Wherever a method is named below, the value is a machine-learned estimate of what it would give, not a calculation or measurement. Some random noise has been added.

The entry for an interface between Pt2Ga3 (relaxed from COD 7221119) and Ge(001) containing Ga at a site normally held by Ge (remark: an idealized interface) records the surrogate r2SCAN segregation energy (best interface site versus semiconductor bulk, negative values favour pile-up) as about -0.8 eV.
Using surrogate r2SCAN, we find that the interfacial segregation energy for substitutional Te at the boundary between Si(001) and a film of TiPdGe (relaxed from COD 8102974) (remark: an idealized interface) is about -2.3 eV.
In this work, the dopant segregation energy (best interface site relative to the semiconductor interior, negative if the interface is preferred) for an interface between Ti3Cu4 and Si(001) containing B substituting for Si (remark: an idealized interface) at the surrogate r2SCAN level is -1.0 eV.
[surrogate r2SCAN] The interface segregation energy (referenced to the dopant inside the semiconductor, negative if the best interface site attracts it) for Sn on a host lattice site at the boundary between Si(111) and a film of CuAl (relaxed from COD 9017528) (remark: an idealized interface) is -0.6 eV.
Checked the surrogate r2SCAN interfacial segregation energy for an extra Cu atom between lattice sites at the Si(111) face beneath a layer of V3Ge (remark: an idealized interface) and got about -1.92 eV.
Surrogate r2SCAN | VRh on Si(001) with one Au atom in an interstitial position at the interface (remark: an idealized interface) | segregation energy per atom (most stable interface position minus a position inside the semiconductor) | -2.9 eV
